These calculated values have been blurred a little, so none is exact

Q: What does approximate HSE give for the complex formed by a vanadium dopant on a Si site and an Al dopant on a Si site in 4H-SiC (space group P63mc, hexagonal)?
A: The trap level Et − Ev (-/0) is 1.46 eV.

Task: estimate the approximate HSE result for the complex formed by an interstitial F atom and a C dopant on an O site in baddeleyite-type HfO2 (remark: C_O–F_i(+3) can rearrange into a lower defect; C_O–F_i(+1) can rearrange into a lower defect; C_O–F_i can rearrange into a lower defect).
Answer: trap level Et − Ev (+/3+) 3.43 eV

Task: estimate the approximate HSE result for the complex formed by an interstitial H atom and an interstitial H atom in rhombohedral LaAlO3.
Answer: trap level Et − Ev (0/2+) 3.35 eV

Task: estimate the approximate HSE result for the complex formed by an interstitial Na atom and a S dopant on an O site in α-quartz SiO2 (remark: S_O–Na_i(+3) may not be converged; the host may rearrange around S_O–Na_i(+3)).
Answer: trap level Et − Ev (0/3+) 2.07 eV

Q: What does approximate HSE give for the complex formed by a substitutional In dopant and a substitutional Ga dopant in diamond-cubic Ge (space group Fd-3m, cubic)?
A: The trap level Et − Ev (-/0) is 0 eV.

Task: estimate the approximate HSE result for Hf on Ga's site next to S on O's site in beta-Ga2O3 (space group C2/m) (remark: Hf_Ga–S_O(+5) may not be converged; the host may rearrange around Hf_Ga–S_O(+5)).
Answer: trap level Et − Ev (3+/5+) 1.34 eV

Q: What does approximate HSE give for C on O's site next to Cl on O's site in α-Al2O3 (space group R-3c) (remark: C_O–Cl_O(+7) has rearranged away from the named sites; C_O–Cl_O(+7) may not be converged; C_O–Cl_O(+5) may not be converged; the host may rearrange around C_O–Cl_O(+5); the host may rearrange around C_O–Cl_O(+7))?
A: The trap level Et − Ev (5+/7+) is 0.62 eV.

Task: estimate the approximate HSE result for F on N's site next to Fe on Ga's site in wurtzite GaN (space group P63mc).
Answer: trap level Et − Ev (+/2+) 1.41 eV